Estimates, from a fitted model

For each compound: ML-estimated electrical resistivity [μΩ-cm]; ML-estimated bulk modulus B [gigapascals]; ML-estimated formation enthalpy [eV/atom]; ML-estimated volume per atom V₀ [Å³ per atom]; ML-estimated coefficient of linear thermal expansion [10⁻⁶/K]
Pd2 Rb1 Te2 (I4/mmm): 120 33 -0.61 26.8 29.5
Ca2 Pb1 Pt2: 28 77 -0.79 22.9 15.2
Y5Se4: 120 72 -1.80 24.7 12.9
Yb10Mn2AgGe6B2: 150 73 -0.67 21.1 14.7
Nd1 Ni1 P1: 90 110 -1.24 18.10 12.2
Ba2MgPb: 190 24 -0.52 38.5 19.9
Fe12 Li1: 27 140 0.02 12.04 12.8
C1 Ti2 Tl1: 21 140 -0.65 15.11 9.5
Gd1 Ti5: 90 80 -0.05 19.71 9.2
Si1 Ta3: 100 210 -0.35 16.65 6.3
Se1 Si3 Zr5: 80 130 -1.13 18.53 9.4
Co1 Fe2 S4: 748 79 -0.56 15.84 15.2
PrRu4Si0.6Sn5.4: 210 130 -0.42 19.95 9.8
ZrSiNi (Pnma): 180 170 -0.94 14.95 9.4
Ag1 Te4 V2: 470 49 -0.38 24.5 13.7
Mo3Sb6.44Al0.56: 200 110 -0.13 21.9 10.5
Eu3Ir4In4 (I-43m): 160 100 -0.54 22.3 10.8
MoSi0.4Ge1.6: 48 180 -0.26 14.85 9.6
Cu10 Mo2 Sm1: 51 140 0.02 13.70 12.9
CoCu: 7.4 150 0.07 11.46 14.8
As2 Ni2 Zn1 (I4/mmm): 33 110 -0.33 14.72 15.6
NdCo2Si1.85Ge0.15: 32 120 -0.72 15.54 10.8
B4 Pd1: 35 220 -0.14 8.42 7.2